According to ML-r2SCAN+D3, a-Se-Ge-Sb (36 at.% Ge and 10 at.% Sb, balance Se) (remark: a learned potential made the glass) has a predicted bandgap energy with band tails omitted of 1.51 eV.